Properties predicted by machine learning for materials that may not exist

| Compound | Space group | Functional | Average electron effective mass [m₀] |
|---|---|---|---|
| trigonal Tb₃HoBe₄Ge₂O₁₄ | P3 | ML-r2SCAN+rVV10 | 0.53 |
| monoclinic RbRh(MoO₄)₂ | C2/m | ML-DFT (r2SCAN) | 1.96 |
| monoclinic Cd₃Si₂As₄ | C2/c | ML-DFT (r2SCAN) | 0.227 |
| monoclinic RuTiO₄ | C2/m | ML-DFT (r2SCAN) | 2.32 |